Machine-learning estimates, not calculations

When P6$_{3}$/mmc Ru(10$\bar{1}$1) covered by Pm$\bar{3}$m ErMg(100) is calculated with ML-r²SCAN+rVV10, the work of separation is 3.97 J/m². When P6/mmm YSi$_{2}$(11$\bar{2}$0) covered by P6$_{3}$/mmc NiAs(10$\bar{1}$1) is calculated with ML-r²SCAN+rVV10, the work of separation is 2.09 J/m².